Neural-network predictions for materials that may not exist

With ML-HSE06 with spin–orbit coupling, we obtain for the AlP₀.₂₅As₀.₇₅/GaP₀.₈₁₂₅As₀.₁₈₇₅ interface, coherently strained to (001)-oriented GaAs (remark: this method failed a lab check) a hole barrier from AlAs₀.₇₅P₀.₂₅ into GaAs₀.₁₈₇₅P₀.₈₁₂₅ of -0.4 eV.
With ML-r2SCAN with HSE06 band edges, we obtain for a Ca₅Ge₃ contact to ZnO(0001̄) (remark: this method failed a lab check) a φBn of 0.1 eV.
With ML-HSE06 with spin–orbit coupling, we obtain for Al0.6875Ga0.3125As0.75P0.25/Al0.6875Ga0.3125As0.9375P0.0625 on InP(001) (remark: this method failed a lab check) an electron barrier from Al₀.₆₈₇₅Ga₀.₃₁₂₅As₀.₇₅P₀.₂₅ into Al₀.₆₈₇₅Ga₀.₃₁₂₅As₀.₉₃₇₅P₀.₀₆₂₅ of 0.1 eV.
Calculations on the Ta₂MnCu₃Ni₆Mo₂(112̄0) surface in No. 149 with ML-r2SCAN yield a vacuum work function of 4.6 eV.
Calculations on the (001) surface of AuP2 in P21/c (from the bulk band edges) with ML-r2SCAN yield an ionization energy of 5.0 eV.
Calculations on YScCSe in P-6m2 with ML-r2SCAN yield a modulus of rigidity (G) of 79 GPa.
Calculations on MgScInCl₆ in No. 163 with ML-r2SCAN+rVV10 yield a mh of 0.8 m_e.
With ML-r2SCAN with HSE06 band edges, we obtain for Mn on Sr's site in Sr2Zr7O16 in R-3 (in the growth that favours it most) (remark: further charges may be stable) a defect formation energy at mid-gap of 0.7 eV.
With ML-r2SCAN, we obtain for the (010) surface of LiGdMo2O8 in P2/c an ionization energy of 7.7 eV.
With ML-r2SCAN, we obtain for Nd₂HgO₄ in No. 62 a mh of 4 m_e.
With ML-r2SCAN+rVV10, we obtain for Si-Zr glass (19 at.% Zr, balance Si, density 2.412 g/cm³) (remark: a learned potential made the glass) an energy of formation of 0.0 eV/atom.
Calculations on BaSrCu₂S₃ in No. 11 with ML-r2SCAN+rVV10 yield an isotope-pure κph at T = 300 K, averaged over directions (BTE, r2SCAN) of 1.4 W m⁻¹ K⁻¹.
Calculations on an As-on-Si substitution in Ag₄SiO₄ in No. 86 with ML-r2SCAN with HSE06 band edges (remark: further charges may be stable) yield a (0/+1) charge transition level above the VBM of 1.6 eV.
With ML-r2SCAN, we obtain for Ba₂HgGe in No. 225 a bulk modulus B0 of 30 GPa.
Calculations on SiO₂/HfO₂ (amorphous, oxide dipole layer with Al/P = 75/25) with ML-r2SCAN (remark: a learned potential made the glass; this method failed a lab check; the HfO2 is largely crystalline) yield a threshold voltage shift of 0.06 V.
Calculations on the Au(111)–1L MoTe₂ interface with ML-r2SCAN+rVV10 with HSE06 band edges (remark: this method failed a lab check) yield a φBn of 0.6 eV.
With ML-HSE06 with spin–orbit coupling, we obtain for the Ga₀.₆₂₅Al₀.₃₇₅N/In₀.₁₈₇₅Al₀.₅Ga₀.₃₁₂₅N interface, coherently strained to (0001)-oriented GaN (remark: this method failed a lab check) a hole barrier from Al₀.₃₇₅Ga₀.₆₂₅N into In₀.₁₈₇₅Al₀.₅Ga₀.₃₁₂₅N of -0.1 eV.
Calculations on the (010) surface of ZnCr3N4 in Pmc21 with ML-r2SCAN yield a vacuum work function of 4.4 eV.
Calculations on HfZrIr2Sb2 in Pm with ML-r2SCAN yield an electron band mass of 0.4 m_e.
Calculations on Mg₃Ni₂Cu in No. 65 with ML-r2SCAN yield a modulus of rigidity (G) of 42 GPa.
Calculations on Sr₁₅NbSe₁₆S₈ in No. 1 with ML-r2SCAN+rVV10 yield a bulk modulus B0 of 42 GPa.
Calculations on Nb₂TlAgO₆ in No. 14 with ML-r2SCAN yield a mh of 3 m_e.
With ML-r2SCAN+rVV10, we obtain for Ti(0001) on BaO(110) (rock salt structure) (remark: this method failed a lab check) a work of separation W_sep of 2.2 J/m2.
Calculations on cubic YSb(100)/monoclinic NiWO₄(010) with ML-r2SCAN+rVV10 with HSE06 band edges (remark: this method failed a lab check) yield a φBn of 0.5 eV.
Calculations on Co₃Mo/HfO₂ with ML-r2SCAN (remark: a learned potential made the glass) yield an unrelaxed W_sep of 2.3 J/m2.
Calculations on Pm-3m YPd3(110) on Pmc21 AlGaN2(100) [wurtzite (11-20)], fit 2 with ML-r2SCAN+rVV10 with HSE06 band edges (remark: this method failed a lab check) yield a φBn of 2.2 eV.
With ML-r2SCAN+rVV10 with HSE06 band edges, we obtain for the Sb(0001)–1L PtS₂ interface (remark: this method failed a lab check) a φBn of 0.4 eV.
With ML-r2SCAN and PBEsol+U, we obtain for LiAl₂CdBiTe₃ in No. 129 an optical dielectric constant of 9.
Calculations on Sr₂MnReO₆ double perovskite with ML-HSE06 yield an estimated bandgap energy of 1.0 eV.
With ML-r2SCAN+rVV10 with HSE06 band edges, we obtain for the orthorhombic PbO(100)/rhombohedral La₄Ti₃O₁₂(101̄4) heterointerface a hole barrier from PbO into La₄Ti₃O₁₂ of 0.8 eV.
Calculations on the Ba₀.₅Pb₀.₅Ti₀.₇₅Ge₀.₂₅O₃/PbTi₀.₅Zr₀.₅O₃ interface, coherently strained to (001)-oriented LSAT with an ML model of a dielectric-dependent hybrid with spin–orbit coupling (remark: this method failed a lab check) yield an electron barrier from Ba₀.₅Pb₀.₅Ti₀.₇₅Ge₀.₂₅O₃ into PbZr₀.₅Ti₀.₅O₃ of 0.6 eV.
Calculations on K₂Li₉MnTc₂H₁₆ in No. 39 with ML-r2SCAN yield an electron band mass of 2.3 m_e.